Approximate values from a learned model for possibly hypothetical materials.

## trigonal CaMg<sub>2</sub>Sb<sub>2</sub>(0001) with a tetragonal yttrium disilicide (001) overlayer, coincidence cell 2
ML-r2SCAN+rVV10 with HSE06 band edges results
remark: this method failed a lab check
n-type Schottky barrier height: 1.03 eV

## tetragonal bismuth oxyiodide (001) with a hexagonal niobium nitride (10-12) overlayer
ML-r2SCAN+rVV10 with HSE06 band edges results
remark: this method failed a lab check
n-type Schottky barrier height: -0.62 eV

## anti-PbCl2-type cesium sulfide (100) with an orthorhombic FeAl<sub>6</sub>(100) overlayer
ML-r2SCAN+rVV10 with HSE06 band edges results
remark: this method failed a lab check
n-type Schottky barrier height: 1.33 eV

## Fm-3m Fe3Si(100) on P42/mnm ZnF2(100)
ML-r2SCAN+rVV10 with HSE06 band edges results
remark: this method failed a lab check
n-type Schottky barrier height: 1.42 eV

## hexagonal molybdenum diselenide (0001) with an orthorhombic titanium monosilicide (210) overlayer, coincidence cell 2
ML-r2SCAN+rVV10 with HSE06 band edges results
remark: this method failed a lab check
n-type Schottky barrier height: 0.44 eV

## indium monoselenide (0001) [P6<sub>3</sub>/mmc] with a tetragonal tantalum dioxide (100) overlayer
ML-r2SCAN+rVV10 with HSE06 band edges results
remark: this method failed a lab check
n-type Schottky barrier height: -0.01 eV

## P4/mbm Hf3Si2(111) on C2/m BiSe2(10-1)
ML-r2SCAN+rVV10 with HSE06 band edges results
remark: this method failed a lab check
n-type Schottky barrier height: 0.42 eV

## CaBiO<sub>3</sub>(10-1) [C2/m] with a tetragonal niobium arsenide (101) overlayer
ML-r2SCAN+rVV10 with HSE06 band edges results
remark: this method failed a lab check
n-type Schottky barrier height: -0.02 eV

## tetragonal hafnium oxide (001) with a tetragonal iron platinum (001) overlayer
ML-r2SCAN+rVV10 with HSE06 band edges results
remark: this method failed a lab check
n-type Schottky barrier height: 1.57 eV

## orthorhombic lead zirconate (100) with a tetragonal molybdenum disilicide (101) overlayer
ML-r2SCAN+rVV10 with HSE06 band edges results
remark: this method failed a lab check
n-type Schottky barrier height: 2.03 eV

## Pnma Co2Si(100) on P-4m2 Ga2AsP(001) [zincblende (100)]
ML-r2SCAN+rVV10 with HSE06 band edges results
remark: this method failed a lab check
n-type Schottky barrier height: 1.19 eV

## trigonal SrZn<sub>2</sub>P<sub>2</sub>(0001) with a D8m pentavanadium trisilicide (100) overlayer
ML-r2SCAN+rVV10 with HSE06 band edges results
remark: this method failed a lab check
n-type Schottky barrier height: 0.60 eV

## monoclinic Ga<sub>4</sub>GeO<sub>8</sub>(201) with a tetragonal niobium phosphide (001) overlayer
ML-r2SCAN+rVV10 with HSE06 band edges results
remark: this method failed a lab check
n-type Schottky barrier height: 0.50 eV

## tetragonal iron trigallide (111) with an α-Ti<sub>3</sub>SiC<sub>2</sub>(0001) overlayer, coincidence cell 2
ML-r2SCAN+rVV10 with HSE06 band edges results
remark: this method failed a lab check
n-type Schottky barrier height: 0.28 eV

## orthorhombic BaB<sub>2</sub>Se<sub>6</sub>(001) with a fcc platinum(100) overlayer
ML-r2SCAN+rVV10 with HSE06 band edges results
remark: this method failed a lab check
n-type Schottky barrier height: 1.58 eV

## perovskite praseodymium scandate (100) with a hexagonal tantalum disilicide (0001) overlayer
ML-r2SCAN+rVV10 with HSE06 band edges results
remark: this method failed a lab check; 4f levels left out
n-type Schottky barrier height: 1.99 eV

## zinc-blende beryllium telluride (110) with a monoclinic CuAl(001) overlayer
ML-r2SCAN+rVV10 with HSE06 band edges results
remark: this method failed a lab check
n-type Schottky barrier height: 1.45 eV

## rhombohedral barium hexafluorostannate (11-20) with a fcc gold(100) overlayer
ML-r2SCAN+rVV10 with HSE06 band edges results
remark: this method failed a lab check
n-type Schottky barrier height: 1.57 eV

## I41md NbAs(001) on P63/mmc AgAlO2(10-10)
ML-r2SCAN+rVV10 with HSE06 band edges results
remark: this method failed a lab check
n-type Schottky barrier height: 0.86 eV

## cubic potassium zinc fluoride (100) with an orthorhombic dimolybdenum carbide (010) overlayer, coincidence cell 2
ML-r2SCAN+rVV10 with HSE06 band edges results
remark: this method failed a lab check
n-type Schottky barrier height: 1.97 eV

## trirutile magnesium tantalate (101) with a hexagonal cobalt(0001) overlayer
ML-r2SCAN+rVV10 with HSE06 band edges results
remark: this method failed a lab check
n-type Schottky barrier height: 0.93 eV

## P21/m Nb2Se3(10-1) on P-4m2 B2AsP(100) [zincblende (110)]
ML-r2SCAN+rVV10 with HSE06 band edges results
remark: this method failed a lab check
n-type Schottky barrier height: 1.25 eV

## P6/mmm LaCu2(10-11) on P21/c SrNb2O6(010)
ML-r2SCAN+rVV10 with HSE06 band edges results
remark: this method failed a lab check
n-type Schottky barrier height: 0.25 eV

## titanium dioxide (112) [I4<sub>1</sub>/amd] with a cubic scandium monoselenide (100) overlayer
ML-r2SCAN+rVV10 with HSE06 band edges results
remark: this method failed a lab check
n-type Schottky barrier height: 0.15 eV